Estimates only: a machine-learned model predicted what each named method would give, and no value below is a calculation or measurement. Some random noise has been added.

ML-predicted r2SCAN | the AuZn/Si(110) heterointerface hosting the In-on-Si substitution (remark: an idealized interface) | segregation energy (best interface site versus semiconductor bulk, negative values favour pile-up) | about -1.4 eV
The ML-predicted r2SCAN functional places the dopant segregation energy (best interface site relative to the semiconductor interior, negative if the interface is preferred) for an extra Ag atom between lattice sites at the interface that Si(001) forms with alpha-FeSi2 (remark: an idealized interface) at -2.30 eV.
The ML-predicted r2SCAN functional places the interface segregation energy (referenced to the dopant inside the semiconductor, negative if the best interface site attracts it) for substitutional Ga on the Si site sitting between the ScB2 film and the Si(001) surface (remark: an idealized interface) at -1.0 eV.
Question: For Mg substituting for Ge at the interface that Ge(110) forms with NbIr3 (relaxed from COD 1538111) (remark: an idealized interface), what is the segregation energy in ML-predicted r2SCAN? Answer: about -2.2 eV.
For reference, the ML-predicted r2SCAN bulk-to-interface transfer energy (dopant energy at the best interface site minus that in the semiconductor) for a single S interstitial sitting between the Hf5Ge3 film and the SiGe(001) surface (remark: an idealized interface) is -3.29 eV.
